crystal, space group, method, estimated VBM–CBM gap [eV]
rhombohedral Pb₂ZnFeO₆, "R3, no. 146", ML-HSE, 0.24
monoclinic NbP₄, "P2₁/c, no. 14", ML-HSE, 0.00
monoclinic C₁₄H₁₂BrNO₄, "C2, no. 5", ML-HSE, 3.90
cubic Y₄Nb₃AlAu₃S₉, "Pm-3m, no. 221", ML-HSE, 0.00
LiCaPO4, P63, ML-DD-RSH-CAM with spin-orbit coupling, 9.81
monoclinic BaLa₂F₈, "C2/m, no. 12", ML-HSE, 9.10
orthorhombic Cs₂PdBr₃Cl, "Amm2, no. 38", ML-HSE, 2.87
orthorhombic PbTi₃O₈, "Cmmm, no. 65", ML-QSGW, 3.77
orthorhombic InGa₅O₈F₂, "Imm2, no. 44", ML-DD-r2SCANH with spin-orbit coupling, 5.14
monoclinic RbY₃Hf₂O₉, "P2₁/m, no. 11", ML-HSE, 5.29
rhombohedral K₄Sc₃NpS₈, "R-3m, no. 166", ML-HSE, 1.45
monoclinic CaPt₂In₂, "P2₁/m, no. 11", ML-HSE, 0.00